Estimated by a model fitted to DFT

With ML-predicted r2SCAN+rVV10, we obtain for a barium stannate (100)/PdP$_{2}$O$_{6}$ (010) stack a work of separation of 0.76 J/m^2. Calculations on the platinum (001)–ruthenium diboride-structured ruthenium diboride (210) interface with ML-predicted r2SCAN+rVV10 (remark: this method has passed no lab check, and failed one on pairs that react) yield a work of separation of 4.39 J/m^2. With ML-predicted r2SCAN+rVV10, we obtain for a lanthanum oxyorthosilicate (100)/SrZnF$_{4}$ (112) stack a work of separation of 1.36 J/m^2. Calculations on a hafnium carbide (100)/indium (001) stack with ML-predicted r2SCAN+rVV10 yield a work of separation of 1.63 J/m^2. Calculations on a Ni$_{2}$In$_{3}$ (01-11)/SrSi$_{6}$N$_{8}$ (100) stack with ML-predicted r2SCAN+rVV10 (remark: this method failed a lab check: work of separation) yield a work of separation of 1.65 J/m^2. With ML-predicted r2SCAN+rVV10, we obtain for I41/amd Sn(110) on Pnma PtGe(101) a work of separation of 1.91 J/m^2. With ML-predicted r2SCAN+rVV10, we obtain for a strontium hydride chloride (001)/strontium titanate (100) stack a work of separation of 0.64 J/m^2. Calculations on a Mo$_{3}$Ga (100)/nickel arsenide (10-10) stack with ML-predicted r2SCAN+rVV10 yield a work of separation of 3.33 J/m^2.